Machine-learning estimates, not calculations

| formula | method | remark | work of separation (WoS) [J/m2] |
|---|---|---|---|
| ditungsten boride (211) grown on calcium sulfide (100) | ML-r2SCAN+rVV10 | this method failed a lab check: work of separation | 1.43 |
| calcium sulfate (100) grown on cadmium bromide (0001) [4H polytype] | ML-r2SCAN+rVV10 | - | 0.18 |
| AlTi4N3(0001) grown on hexagonal molybdenum ditelluride (0001) | ML-r2SCAN+rVV10 | this method failed a lab check: work of separation | 1.92 |
| scandium monosulfide (100) grown on gold(I) bromide (001) | ML-r2SCAN+rVV10 | this method failed a lab check: work of separation | 0.5 |
| chromium disilicide (10-10) grown on silicon disulfide (010) | ML-r2SCAN+rVV10 | - | 1.04 |
| palladium(100) grown on IrGe(011) | ML-r2SCAN+rVV10 | - | 3.23 |
| P21/m V2O5(001) on Fd-3m ZnRh2O4(111) | ML-r2SCAN+rVV10 | - | 1.2 |
| ferroelectric orthorhombic zirconia(100) grown on terbium vanadate (110) | ML-r2SCAN+rVV10 | - | 1.44 |
| Sc3InN(110) grown on manganese bismuth (10-10) | ML-r2SCAN+rVV10 | - | 2.07 |
| Mn5Ge3(10-10) grown on cubic hafnium oxide (110) | ML-r2SCAN+rVV10 | this method failed a lab check: work of separation | 1.5 |
| Ti2GaC(0001) grown on TbZn(111) | ML-r2SCAN+rVV10 | - | 3.24 |
| R-3m MoB2(10-14) on P4mm BaTiO3(110) | ML-r2SCAN+rVV10 | this method failed a lab check: work of separation | 1.37 |
| P4/mbm Hf3Si2(100) on P-6m2 WC(10-10) | ML-r2SCAN+rVV10 | - | 4.29 |
| P-62m Pd2Ge(11-21) on I4/mcm Nb5Ge3(110) | ML-r2SCAN+rVV10 | - | 3.5 |
| Fm-3m ZrB12(100) on Pna21 ZnSiN2(010) | ML-r2SCAN+rVV10 | this method failed a lab check: work of separation | 3.68 |
| VTc(111) grown on CaCd2Sb2(10-11) | ML-r2SCAN+rVV10 | this method failed a lab check: work of separation | 2.27 |